Compound & Space group & System & Method & Surface energy [J/m²] \\
\hline
SbAs$_{2}$Se$_{6}$ (20-1) & C2/c & - & ML-r²SCAN & 0.12 \\
BaPd3Si5 & P213 & (110) surface & ML-r²SCAN & 0.93 \\
intermetallic TbNiGa$_{5}$ (001) & P4/mmm & - & ML-r²SCAN & 1.09 \\
Ba3MgTe2Se2 & Pm & (010) surface & ML-r2SCAN+rVV10 & 0.54 \\
GeO$_{2}$ (100) & Fd-3m & - & ML-r²SCAN & 1.02 \\
magnesium nickel oxide (MgNiO$_{2}$) & I-42d & (103)-oriented surface & ML-r²SCAN & 1.57 \\
La5Si3 & C2/m & (110) surface & ML-r²SCAN & 0.88 \\
Ba$_{6}$PtGeBi (0001) & P-6 & - & ML-r²SCAN & 0.40 \\
intermetallic TiCoCuGa (001) & Pmmm & - & ML-r²SCAN & 2.03 \\
Na2InBSe4 & I-4 & (101) surface & ML-r2SCAN+rVV10 & 0.41 \\
GaAlSe2Br2 & Pm & (011) surface & ML-r2SCAN+rVV10 & 0.26 \\
lithium gold oxide (LiAuO$_{2}$) & Cmcm & (110)-oriented surface & ML-r2SCAN+rVV10 & 0.42 \\
Hf6CoZn5 & Immm & (001) surface & ML-r²SCAN & 1.94 \\
K4ThO4 & C2/m & (001) surface & ML-r²SCAN & 0.19 \\
intermetallic Ca$_{3}$Mg$_{3}$Zn$_{2}$ (10-10) & P-62m & - & ML-r²SCAN & 0.67 \\
K$_{3}$Nb(O$_{2}$)$_{4}$ (001) & I-42m & - & ML-r2SCAN+rVV10 & 0.48 \\